Formula & Space group & Method & Effective mass (holes) [m0] \\
\hline
Mn$_{9}$Ga$_{14}$GeTe$_{7}$S$_{25}$ & C2/c & ML-r²SCAN & 4 \\
Fr$_{6}$VBr$_{8}$ & Fm$\bar{3}$m & ML-r2SCAN+U+rVV10 & 28 \\
BaSr$_{2}$Si$_{3}$Hg$_{3}$O$_{12}$ & P2$_{1}$/m & ML-r²SCAN & 3 \\
Rb$_{2}$N$_{2}$O$_{3}$·H$_{2}$O & Pbcm & ML-r²SCAN & 7 \\